Machine-learning estimates for materials that may not exist.

[ML-r2SCAN+rVV10 with HSE06 band edges] fcc Cu(111) deposited on rhombohedral ZnSnO3(11-20) (remark: this method failed a lab check): p-type barrier height = 2.93 eV